Rough figures, taken from calculations and perturbed at random

* zircon, ZrSiO4, first-neighbour pair formed by H at an interstitial site and a vacancy left by a missing O atom: approximate HSE06 binding energy of the pair in charge state -3 0.89 eV
* c-BN, oxygen at a nitrogen site beside carbon in place of one boron atom: approximate HSE06 (remark: C_B–O_N(-3) has rearranged away from the named sites; some electrons of C_B–O_N(-3) may be the host's own) complex binding energy, C_B(-1) + O_N(-1) + e⁻ → C_B–O_N(-3) 2.33 eV
* 4H-SiC, one Ga atom in place of a host Si atom in the first coordination shell of the Sc-on-Si substitution: approximate HSE06 binding energy (positive if they attract) (between neutral defects) 0.68 eV
* wurtzite BeO (P63mc), nearest-neighbor pair of an extra, interstitial hydrogen atom and lithium replacing a beryllium atom: approximate HSE06 energy lowering upon pairing, Li_Be(-1) + H_i(+1) → Li_Be–H_i(0) 1.28 eV
* 2H-AlN, C_N-Zn_Al complex: approximate HSE06 (remark: C_N–Zn_Al(+4) can rearrange into a lower defect; C_N–Zn_Al(+4) may not be converged; C_N(+4) may not be converged) stabilization energy of the pair in C_N(+4) + Zn_Al(0) → C_N–Zn_Al(+4) 3.56 eV
* zinc-blende InP (F-43m), N on the P sublattice as a nearest neighbour of one N atom in place of a host P atom: approximate HSE06 binding energy at E_F = mid-gap 0.4 eV
* Hf0.5Zr0.5O2 in hafnia's polar orthorhombic form, with Hf and Zr in alternate (001) planes, Sc substituting for Hf as a nearest neighbour of F on the O sublattice: approximate HSE06 pair binding energy (F_O(+1) + Sc_Hf(-1) → F_O–Sc_Hf(0)) 0.25 eV
* monoclinic ZrO2, C at an O site next to C in place of one O atom: approximate HSE06 (remark: a level of C_O–C_O may be missing) binding energy of the neutral pair 4.12 eV
* c-Si, complex of Ge substituting for Si and interstitial H: approximate HSE06 binding energy (Fermi level at the valence band's top) 0.16 eV
* α-Al2O3, complex of yttrium at an aluminum site and an O_i interstitial: approximate HSE06 binding energy (positive if they attract) (Y_Al(0) + O_i(0) → Y_Al–O_i(0)) 0.42 eV
* monoclinic HfO2, N_O-Li_i complex: approximate HSE06 binding energy (positive if they attract) (between neutral defects) 4.24 eV
* wurtzite GaN, nearest-neighbor pair of a missing Ga atom and Ca in place of one Ga atom: approximate HSE06 (remark: the host may rearrange around Ca_Ga–v_Ga(-1); Ca_Ga–v_Ga can rearrange into a lower defect) charge-conserving binding energy for Ca_Ga(-1) + v_Ga(0) → Ca_Ga–v_Ga(-1) 0.62 eV
* rhombohedral LaAlO3, nearest-neighbor pair of a missing aluminum atom and a Ca_La substitution: approximate HSE06 association energy for Ca_La(-1) + v_Al(-3) → Ca_La–v_Al(-4) -0.53 eV
* β-Ga2O3, complex of Al on the Ga site and an extra, interstitial Li atom: approximate HSE06 Fermi-level-dependent binding energy at the conduction band's bottom 0 eV
* cuprite (Cu2O), Mg on Cu's site next to Mg on Cu's site: approximate HSE06 (remark: the host may rearrange around Mg_Cu–Mg_Cu(0)) Fermi-level-dependent binding energy at mid-gap 0.32 eV
* quartz (SiO2) (P3221), Zr on Si's site next to interstitial F: approximate HSE06 (remark: Zr_Si–F_i can rearrange into a lower defect; F_i can rearrange into a lower defect) stabilization energy of the pair in Zr_Si(0) + F_i(-1) → Zr_Si–F_i(-1) 1.5 eV
* C (Fd-3m), nearest-neighbor pair of substitutional Sn on the C sublattice and an O_C substitution: approximate HSE06 binding energy of the 0 complex 3.77 eV
* cassiterite (SnO2), complex of a vacant O site and a H_i interstitial: approximate HSE06 binding energy at E_F = the valence band's top -0.72 eV
* zinc-blende SiGe, B on Si's site next to a vacancy of Ge, an ordered alloy: approximate HSE06 (remark: B_Si–v_Ge(0) can rearrange into a lower defect; B_Si(-1) can rearrange into a lower defect; v_Ge(0) can rearrange into a lower defect) binding energy when E_F lies at the valence band's top 0.5 eV
* rutile GeO2, interstitial H beside a Si_Ge substitution: approximate HSE06 binding energy (positive if they attract) (Fermi level at the valence band's top) 0.06 eV
* tetragonal SrTiO3 (I4/mcm), Mg on Ti's site next to a vacancy of O: approximate HSE06 (remark: sensitive to the host's soft mode; the perfect host can distort, which the reference lacks) association energy for Mg_Ti(-2) + v_O(+2) → Mg_Ti–v_O(0) 0.16 eV
* zinc-blende GaP (F-43m), nearest-neighbour configuration of S substituting for P and N occupying one P site: approximate HSE06 defect-pair binding energy for N_P(0) + S_P(+1) → N_P–S_P(+1) -0.31 eV
* bixbyite Sc2O3, Al_Sc-V_O complex: approximate HSE06 pair binding energy (Al_Sc(0) + v_O(-1) → Al_Sc–v_O(-1)) -0.11 eV
* sinoite (Si2N2O), B_Si-P_Si pair: approximate HSE06 Fermi-level-dependent binding energy at mid-gap 0.89 eV